Task: estimate the ML-r2SCAN result for PbNb on amorphous ZrO2 (remark: a learned potential made the glass; this method failed a lab check).
Answer: gate electrode EWF 4.23 eV

Q: What does ML-HSE06 with spin-orbit coupling where it matters, over all directions give for C$_{2}$H$_{8}$Hg$_{3}$NSb$_{3}$Se$_{8}$ (#139)?
A: The average electron effective mass is 0.35 m_0.

Task: estimate the ML model of a dielectric-dependent hybrid with spin–orbit coupling result for the LaScO$_{3}$/YInO$_{3}$ heterojunction, strained to SrTiO$_{3}$ (001) (remark: this method failed a lab check).
Answer: VBO (LaScO$_{3}$ relative to YInO$_{3}$) -0.12 eV

Task: estimate the ML-r²SCAN+rVV10 with HSE06 band edges result for the cubic Cu$_{3}$TaS$_{4}$(110)/tetragonal BaZrO$_{3}$(100) interface.
Answer: VBO (Cu$_{3}$TaS$_{4}$ relative to BaZrO$_{3}$) 1.35 eV

Q: What does ML-HSE06 give for a $\mathrm{Va_{F}}$ center in Hg$_{3}$GeSe$_{2}$F$_{6}$ (#15) (remark: further charges may be stable)?
A: The acceptor ionization energy (0/−1) is 2.76 eV.

Q: What does ML-r2SCAN give for a (001)-oriented titanium aluminide surface (#11)?
A: The r2SCAN-calculated nitrogen adsorption energy ΔE_N is -1.98 eV.

Q: What does ML-HSE06 give for amorphous Mg55Al36Ta9 oxide (remark: a learned potential made the glass)?
A: The predicted band gap (tail states included) is 4.90 eV.

Q: What does ML-r²SCAN with HSE06 band edges give for a $\mathrm{Sm_{Y}}$ center in yttrium trifluoride (#176) (under the most favorable growth conditions for the defect) (remark: further charges may be stable)?
A: The E$_{form}$ (E$_{F}$ at midgap) is 0.17 eV.

Task: estimate the ML-r²SCAN+rVV10 result for LaScSb$_{2}$ (#166).
Answer: bulk modulus B 63 GPa

Q: What does ML-r²SCAN+rVV10 give for double-layer NbFeTe$_{2}$ (remark: this method failed a lab check)?
A: The interfacial work of separation is 0.356 J/m2.

Q: What does ML-r²SCAN+rVV10 give for AgScSnSe$_{3}$ (#62)?
A: The predicted band gap is 1.04 eV.

Task: estimate the ML-r2SCAN result for Ti$_{3}$GeO$_{8}$ (#167).
Answer: hole effective mass m$_{p}$* 1.98 m_0

Task: estimate the ML-HSE06 with spin–orbit coupling result for the Cd$_{0.0625}$Mg$_{0.9375}$Se$_{0.5}$Te$_{0.5}$/GaAs heterojunction, strained to InP (001) (remark: this method failed a lab check).
Answer: CBO (GaAs relative to Cd$_{0.0625}$Mg$_{0.9375}$Se$_{0.5}$Te$_{0.5}$) -0.91 eV

Task: estimate the ML-r²SCAN+rVV10 result for a (10-10)-oriented KHoS$_{2}$ surface (#194).
Answer: surface energy per unit area 0.69 J/m2

Q: What does ML-r²SCAN+rVV10 give for 1L BiOCl on a Ga(010) electrode?
A: The work per unit area to rigidly separate the interface is 0.21 J/m2.

Q: What does ML-r²SCAN+rVV10 with HSE06 band edges give for Cu$_{3}$Au(111) bonded to Y$_{2}$Si$_{2}$O$_{7}$(110)?
A: The Schottky barrier Φ$_{n}$ is 2.74 eV.

Task: estimate the ML-r²SCAN+rVV10 with HSE06 band edges result for interstitial In in InP (P63mc) (remark: further charges may be stable).
Answer: (+1/0) donor level above the valence band 1.47 eV

Task: estimate the ML-r2SCAN result for the (001) surface of Sn2GeO6 (P21/c) (from the bulk band edges).
Answer: VBM depth below vacuum 8.06 eV

Task: estimate the ML-r²SCAN+D3 result for non-crystalline Ge$_{15}$As$_{24}$S$_{61}$ (at.%) (remark: a learned potential made the glass).
Answer: energy of formation (E$_{form}$) -0.16 eV per atom

Task: estimate the ML-HSE06 with spin–orbit coupling result for the InAs/InP$_{0.8125}$Sb$_{0.1875}$ heterojunction, strained to InP (001) (remark: this method failed a lab check).
Answer: VBO (InAs relative to InP$_{0.8125}$Sb$_{0.1875}$) 0.11 eV

Task: estimate the ML-r2SCAN result for Zr8C3S2 (R-3m).
Answer: ΔH$_{f}$ -1.11 eV per atom

Q: What does an ML model of the study of a defect (r²SCAN+rVV10, against HSE06's band edges) give for a $\mathrm{H_{i}}$ center in MgIn$_{2}$SnAs$_{4}$ (#121) (remark: further charges may be stable)?
A: The defect formation energy at mid-gap under the most favorable growth conditions is 1.35 eV.

Task: estimate the ML-r2SCAN result for a (010)-oriented Co$_{2}$GeO$_{5}$ surface (#63) (from the bulk band edges).
Answer: VBM depth below vacuum 7.37 eV

Task: estimate the ML-r2SCAN result for a (101)-oriented Nb$_{2}$Ca$_{3}$ surface (#5).
Answer: workfunction 2.94 eV

Task: estimate the ML-r2SCAN result for Ca$_{2}$Cu$_{2}$Ge$_{3}$ (#63).
Answer: bulk resistivity at room temperature 28.9 micro-ohm cm

Task: estimate the ML-r2SCAN result for CaZn6Ni4As2 (Ima2).
Answer: predicted band gap 0.00 eV

Task: estimate the ML-r²SCAN+U result for BaTi$_{9}$Ag$_{6}$P$_{6}$W$_{3}$O$_{44}$ (#148).
Answer: modulus of rigidity 48.5 GPa

Task: estimate the ML-r2SCAN result for Zn$_{3}$W (#62).
Answer: modulus of rigidity 73 GPa

Q: What does ML-r2SCAN give for SrRh(PO$_{4}$)$_{2}$ (#12) (remark: without LO-TO splitting)?
A: The highest phonon wavenumber at q = 0 (without LO–TO splitting) is 1164 cm-1.

Task: estimate the ML model of a dielectric-dependent hybrid with spin–orbit coupling result for β-Al1.25Ga0.75O3/β-Al0.5In0.5GaO3 on β-AlGaO3(−201) (remark: this method failed a lab check).
Answer: VBO (β-Al$_{1.25}$Ga$_{0.75}$O$_{3}$ relative to β-Al$_{0.5}$In$_{0.5}$GaO$_{3}$) -0.78 eV

Q: What does ML-r2SCAN give for Cu$_{18}$Sn$_{2}$Hg$_{9}$Sb$_{12}$S$_{39}$ (#2)?
A: The modulus of rigidity is 20.6 GPa.

Task: estimate the ML-r2SCAN result for CaAgSi (#198).
Answer: plasma energy ħω_p 2.28 eV